# Learned estimates of DFT results for real and hypothetical materials (not first-principles results)

ML-r2SCAN+rVV10 with HSE06 band edges run on antifluorite K₂S(110)/hexagonal InGaO₃(0001) heterointerface finished: hole barrier from K₂S into InGaO₃ = 1.57 eV
ML-r2SCAN+rVV10 with HSE06 band edges run on cubic BeS(110)/spinel ZnAl₂S₄(111) heterointerface finished: hole barrier from BeS into ZnAl₂S₄ = -0.64 eV